Neural-network predictions for real and hypothetical materials:

Y10Ag3Sn6As6P9 (space group Cc) by ML-r2SCAN → bulk modulus 73 GPa
FeZrO3 (space group P-1) by ML-r2SCAN+U → shear modulus 58 GPa
Pa6Sn4Mn4SbTe (space group P4/mbm) by ML-r2SCAN → shear modulus 43.4 GPa
HfSc2N (space group Cmmm), (001) surface by ML-RPBE → adsorption energy of NH2 by RPBE -1.78 eV
melt-quenched amorphous Si17Al15Y8.5O39.9N19.6 by ML-r2SCAN with HSE06's shift (remark: a learned potential made the glass; this method failed a lab check) → predicted Tauc gap 4.87 eV
Ti3Rh5 (space group Cmmm) by ML-r2SCAN → plasma frequency 3.46 eV
Hf2Cu on α-Ga2O3(0001) by ML-r2SCAN → interface energy -4.45 J/m²
BaZnSbTe4 (space group C2) by ML-r2SCAN → electron effective mass 0.48 m_e
Ca3Ru on top of a-HfO2, interfacial oxygen 7 nm⁻² by ML-r2SCAN (remark: a learned potential made the glass; this method failed a lab check) → effective work function 3.34 eV
CdGeS (space group P3m1) by ML-r2SCAN and r2SCAN+rVV10 → static dielectric constant 14.0
palladium (111) on tantalum nitride (10−10) (tungsten carbide structure) by ML-r2SCAN+rVV10 (remark: this method failed a lab check) → work of separation 2.52 J/m²
largely disordered CaTi on top of a-HfO2 by ML-r2SCAN (remark: a learned potential made the glass; this method failed a lab check) → effective work function 3.34 eV
P42/mnm ZnF2(100) on Cmc21 Rb2Se3(110) by ML-r2SCAN+rVV10 with HSE06 band edges → valence offset (film less substrate) -4.22 eV
K5OAg (space group C2/c) by ML-r2SCAN+rVV10 → shear modulus 3.91 GPa
BaCu2SnSe4 (space group Ama2) by ML-HSE06 → electronic permittivity 7.19
ZnMn10N8 (space group C2/m), (001) surface by ML-r2SCAN → work function 3.86 eV